# Estimates from a network trained on simulations for materials that may not exist

F<sub>3</sub>Li<sub>7</sub>O<sub>2</sub> in I4/mmm, no. 139 was studied in ML-HSE, where its high-frequency relative permittivity equals 2.40.